1. Na$_3$AsS$_4$ (space group I$\bar{4}$3m, No. 217): ML-HSEsol static ε$_r$ 11.3